Machine-learning estimates, not calculations

When RuAl (100) [Pm-3m]/CdSnAs2 (110) [I-42d] is calculated with ML-estimated r2SCAN+rVV10 (remark: this method failed a lab check: work of separation), the work of separation per unit area is 3.64 J/m2. When Al (100) [Fm-3m]/RbLuO2 (0001) [R-3m] is calculated with ML-estimated r2SCAN+rVV10 (remark: this method failed a lab check: work of separation), the work of separation per unit area is 0.41 J/m2. When P-6c2 BaTiSi3O9(0001) on P-3m1 SnS2(0001) is calculated with ML-estimated r2SCAN+rVV10, the work of separation per unit area is 0.31 J/m2. We ran ML-estimated r2SCAN+rVV10 on Cu (110) [Fm-3m]/MgI2 (0001) [P-3m1] (remark: this method failed a lab check: work of separation) and found that its work of separation per unit area is 0.41 J/m2. We ran ML-estimated r2SCAN+rVV10 on TaN (11-20) [P-62m]/LaSe (100) [Fm-3m] and found that its work of separation per unit area is 2.23 J/m2. When CrN (100) [Fm-3m]/CsPbBr3 (100) [Pm-3m] is calculated with ML-estimated r2SCAN+rVV10, the work of separation per unit area is 0.69 J/m2. We ran ML-estimated r2SCAN+rVV10 on the Bi (0001)/TiO2 (100) (rutile structure) interface (remark: this method failed a lab check: a work of adhesion's change between two substrates) and found that its interface separation energy is 0.3 J/m2. We ran ML-estimated r2SCAN+rVV10 on FeRh (100) [Pm-3m]/6H SiC (10-10) (remark: this method failed a lab check: work of separation) and found that its work of separation per unit area is 4.61 J/m2. When P6/mmm YCu5(10-10) on P4/nmm PbClF(001) is calculated with ML-estimated r2SCAN+rVV10 (remark: this method failed a lab check: work of separation), the work of separation per unit area is 0.78 J/m2. When the Y (0001)/LiNbO3 (11−20) (lithium niobate type) interface is calculated with ML-estimated r2SCAN+rVV10 (remark: this method failed a lab check: a work of adhesion's change between two substrates), the interface separation energy is 2.51 J/m2. We ran ML-estimated r2SCAN+rVV10 on IrO2 (100) [P42/mnm]/HfN (100) [Fm-3m] and found that its work of separation per unit area is 4.33 J/m2. We ran ML-estimated r2SCAN+rVV10 on ZrSi (001) [Cmcm]/Sc3InN (110) [Pm-3m] and found that its work of separation per unit area is 2.09 J/m2. We ran ML-estimated r2SCAN+rVV10 on La4O4Se3 (100) [Amm2]/CuI (100) [F-43m] and found that its work of separation per unit area is 0.47 J/m2. We ran ML-estimated r2SCAN+rVV10 on InSe (0001) [P63/mmc]/Na2S (111) [Fm-3m] and found that its work of separation per unit area is 0.23 J/m2. We ran ML-estimated r2SCAN+rVV10 on I4/mcm TiSb2(101) on C2/m Ni3Sn4(100) and found that its work of separation per unit area is 2.36 J/m2. We ran ML-estimated r2SCAN+rVV10 on TmTl (100) [Pm-3m]/C (100) [Fd-3m] (remark: this method failed a lab check: work of separation) and found that its work of separation per unit area is 4.39 J/m2.